amorphous Ta71Nb16Te13 oxide; ML-r²SCAN+rVV10 (remark: a learned potential made the glass); density 6.69 g/cc
a-Co92Zr8; ML-DFT-r2SCAN (remark: a learned potential made the glass; the modulus is about 15% above a fully relaxed glass's); Young's modulus 152 GPa
rhombohedral Ba3 Se8 V2 (10-14) (R-3m), from the bulk band edges; ML-DFT-HSE06; ionization energy 5.47 eV
Ti(0001)/ZrC(001); ML-r²SCAN+rVV10 (remark: this method failed a lab check); work of separation 3.49 J m-2
monoclinic Ga1 Mo1 O6 W1 (Pc); ML-r²SCAN+U; bulk modulus 234 GPa
tetragonal Ba2 F2 S1 (I4/mmm), native Ba interstitial; ML-DFT-HSE06 (remark: further charges may be stable); (+/0) defect level above the top of the valence band 3.65 eV
NaMgAs(101) on AlN(10-10); ML-r²SCAN+rVV10 with HSE06 band edges; VBO (NaMgAs − AlN) 1.99 eV
amorphous Ge16Ag11Te73; ML-r²SCAN+rVV10 (remark: a learned potential made the glass); formation energy relative to the pure elements 0.08 eV/atom